Calculated results with some random noise added

{"compound": "β-Ga2O3", "system": "In-on-Ga substitution adjacent to substitutional S on the O site", "method": "approximate HSE06", "remark": "In_Ga–S_O(+4) may not be converged; S_O(+4) may not be converged; the host may rearrange around S_O(+4)", "equilibrium binding energy at the host's own trapped hole's level [eV]": -0.02}
{"compound": "polar orthorhombic HfO2", "system": "complex of N in place of one O atom and Ti substituting for Hf", "method": "approximate HSE06", "transition level above valence band (+1/-1) [eV]": 2.72}
{"compound": "GaN", "space_group": "P63mc", "system": "+1 state of interstitial Al, wurtzite", "method": "approximate r2SCAN", "hopping barrier for long-range diffusion (within the (0 0 1) plane) [eV]": 1.39}
{"compound": "wurtzite AlN", "system": "Be_Al-V_N complex", "method": "approximate HSE06", "binding energy (attraction positive) for Be_Al(-1) + v_N(0) → Be_Al–v_N(-1) [eV]": 0.69}
{"compound": "theta-Al2O3", "space_group": "C2/m", "system": "H_i-H_i complex", "method": "approximate HSE06", "transition level for 0/-2 relative to the VBM [eV]": 4.8}
{"compound": "4H-SiC", "space_group": "P63mc", "system": "nearest-neighbour configuration of a single S atom replacing C and S substituting for C", "method": "approximate HSE06", "remark": "S_C–S_C(+4) may not be converged", "fixed-charge binding energy (q = +4) [eV]": -1.77}
{"compound": "HfZrO4", "space_group": "Pc", "system": "complex of C at a site normally held by O and Ga at a site normally held by Hf at nearest-neighbour separation, an ordered alloy", "method": "approximate HSE06", "remark": "the host may rearrange around C_O–Ga_Hf(+5); C_O–Ga_Hf(+5) may not be converged", "transition level above valence band (+5/+3) [eV]": 2.56}